Predictions of a model fitted to DFT for possibly hypothetical materials (not simulated directly).

[ML-r²SCAN] orthorhombic SrCeO3: optical dielectric constant = 4.65
[ML-HSE] tetragonal AgAl3As2S2 [P-4m2, #115]: optical dielectric constant = 6.38
[ML-r2SCANh] orthorhombic ordered Ba0.5Ca0.5O [Pnma, #62]: optical dielectric constant = 3.62
[ML-r²SCAN] As4Se5 [Pna21]: r2SCAN electronic dielectric constant = 7.80
[ML-HSE] CrNb3(AsO4)6 [R3]: optical dielectric constant = 3.36
[ML-r²SCAN] orthorhombic H2SiCO [Pnma, #62]: r2SCAN electronic dielectric constant = 2.84
[ML-HSE] orthorhombic Mg2Hf3O8 [Pna21, #33]: optical dielectric constant = 3.57
[ML-HSE] monoclinic Ag2As2O7 [C2/c, #15]: optical dielectric constant = 4.23
[ML-r²SCAN] orthorhombic RbLiSe [Pnma, #62]: r2SCAN electronic dielectric constant = 3.77
[ML-r2SCAN+U and HSE06] triclinic KCa3ScCr2Ag2F18 [P-1, #2]: optical dielectric constant = 2.27
[ML-r²SCAN] ZrTe4W6Se12 [P-3c1]: r2SCAN electronic dielectric constant = 12.7
[ML-r2SCAN+U and PBEsol+U] monoclinic Bi2CuMnO6 [C2/c, #15]: optical dielectric constant = 10.0
[ML-r2SCAN and r2SCAN+rVV10] tetragonal K4SCl2 [I41/amd, #141]: optical dielectric constant = 2.48
[ML-HSE] monoclinic Li6MnV5F18 [C2, #5]: optical dielectric constant = 2.28
[ML-r²SCAN] cubic GeF4 [Pa-3, #205]: optical dielectric constant = 2.03
[ML-HSE] Cs3Mn2Te3IrO18 [P-31c]: optical dielectric constant = 3.90
[ML-HSE06, on the structure from r2SCAN+rVV10] monoclinic TlInSe3 [Cc, #9]: optical dielectric constant ε_∞ calculated with HSE06 = 7.67
[ML-HSE] monoclinic K2RuBr6 [C2/m, #12]: optical dielectric constant = 3.96
[ML-r²SCAN] Ti3N4 [Pnma]: optical dielectric constant = 13.0
[ML-HSE] SrGaO(BO3) [Pccn]: optical dielectric constant = 2.69
[ML-HSE] BaGd6O4(AsO4)4 [P-1]: optical dielectric constant = 3.46
[ML-HSE] monoclinic Al4ZrO8 [C2/m, #12]: optical dielectric constant = 3.07
[ML-r2SCANh] orthorhombic Mg3RuO5 [Cmc21, #36]: optical dielectric constant = 4.54
[ML-HSE] monoclinic Lu2Ge2O7 [C2/m, #12]: optical dielectric constant = 3.19
[ML-HSE06, on the structure from r2SCAN+U] hexagonal Sn3WO6 [P63, #173]: optical dielectric constant = 5.12
[ML-HSE] orthorhombic Cd2NF [Pna21, #33]: optical dielectric constant = 4.32
[ML-HSE] monoclinic HgBeSe2 [Cm, #8]: optical dielectric constant = 7.42
[ML-HSE] Cd2SnSiAs4 [I-4]: optical dielectric constant = 11.3
[ML-r²SCAN] hexagonal AlAs2O6 [P63, #173]: r2SCAN electronic dielectric constant = 3.00
[ML-r²SCAN] cubic ZnCd4As7I6Cl [P213, #198]: r2SCAN electronic dielectric constant = 6.52
[ML-HSE] triclinic Mn3CoCuO8 [P-1, #2]: optical dielectric constant = 5.94
[ML-r2SCAN and r2SCAN+rVV10] orthorhombic Ag2GeTe2S [Cmc21, #36]: optical dielectric constant = 11.8